* Li10ZnP4S16 in P1, at 300 K: ML-r2SCAN+rVV10 isotopically pure lattice thermal conductivity 2.48 W/m-K
* BaSnSTe in C2/c, at 300 K: ML-r2SCAN+rVV10 isotopically pure lattice thermal conductivity 0.82 W/m-K
* HfGaAsO6 in Cm, at 300 K: ML-DFT-r2SCAN isotopically pure lattice thermal conductivity 11.1 W/m-K
* Cs2MgSnO4 in Fddd: ML-r2SCAN+rVV10 average LTC at room temperature excluding isotope scattering, from r2SCAN Boltzmann transport calculations 1.16 W/m-K